Crystal & Method & Remark & W_sep (unrelaxed) [J/m^2] \\
\hline
crystalline Ta₃NbC₄ deposited on a-Al₂O₃ & ML-DFT-r2SCAN & a learned potential made the glass & 1.33 \\
Au₃Mn deposited on a-HfSiO₄ & ML-DFT-r2SCAN & a learned potential made the glass & 0.39 \\
Sb₃Ru deposited on a-HfSiO₄ & ML-DFT-r2SCAN & a learned potential made the glass & 0.13 \\
Rh₃Ir deposited on a-Al₂O₃ & ML-DFT-r2SCAN & a learned potential made the glass & 1.37 \\